Estimated by a model fitted to DFT

Q: What does estimated HSE06 give for Cu on Ce's site next to Mg on Ce's site in cubic CeO2?
A: The binding energy (attraction positive) for Cu_Ce(-1) + Mg_Ce(-2) → Cu_Ce–Mg_Ce(-3) is 0.49 eV.

Q: What does ML-predicted HSE06 give for the nearest-neighbour configuration of substitutional P on the Ti site and interstitial Fe in rutile TiO2?
A: The energy gain upon P_Ti(+1) + Fe_i(+1) → P_Ti–Fe_i(+2) is 0.34 eV.

Q: What does ML-estimated HSE06 give for a complex of Zn at a site normally held by Ge and the Zn-on-Ge substitution at nearest-neighbour separation in diamond-cubic Ge?
A: The reaction energy gain for Zn_Ge(-2) + Zn_Ge(-2) + h⁺ → Zn_Ge–Zn_Ge(-3) is -0.75 eV.

Task: estimate the ML-estimated HSE06 result for O on Y's site next to Ti on Y's site in bixbyite Y2O3.
Answer: binding energy (attraction positive) for O_Y(+1) + Ti_Y(+1) → O_Y–Ti_Y(+2) 0.64 eV

Q: What does estimated HSE06 give for Ca occupying one Zn site as a nearest neighbour of Si substituting for Zn in wurtzite ZnO [P63mc]?
A: The pair binding energy for a Fermi level at the conduction band's bottom is 0.14 eV.

Task: estimate the estimated HSE06 result for O occupying one N site next to Ta at a site normally held by Al in wurtzite AlN.
Answer: binding energy (positive if they attract) (O_N(+1) + Ta_Al(0) → O_N–Ta_Al(+1)) 0.55 eV

Task: estimate the ML-HSE06 result for the Li_B-Si_N pair in bulk hexagonal BN.
Answer: binding energy of the complex formed via Li_B(0) + Si_N(+1) → Li_B–Si_N(+1) 5.22 eV

Task: estimate the estimated HSE06 result for a Cl_O substitution paired with substitutional N on the O sublattice in rutile GeO2 [P42/mnm].
Answer: pair binding energy at total charge +1 0.13 eV

Q: What does surrogate HSE06 give for the 1NN complex of the S_O substitutional defect with interstitial F in rhombohedral LaAlO3 [R-3c]?
A: The pair binding energy for a Fermi level at the conduction band's bottom is 0.4 eV.

Task: estimate the ML-HSE06 result for the La_In-Y_In pair in cubic In2O3.
Answer: complex binding energy, La_In(0) + Y_In(0) → La_In–Y_In(0) 0.02 eV

Task: estimate the surrogate HSE06 result for a single Cr interstitial and one Sr atom in place of a host Hf atom on neighbouring sites in polar orthorhombic HfO2.
Answer: binding energy associated with Sr_Hf(-2) + Cr_i(-1) → Sr_Hf–Cr_i(-3) 0.15 eV

Q: What does surrogate HSE06 give for Sr in place of one Al atom beside a Br_O substitution in theta-Al2O3 [C2/m]?
A: The binding energy (positive if they attract) (Fermi level at the conduction band's bottom) is 0.49 eV.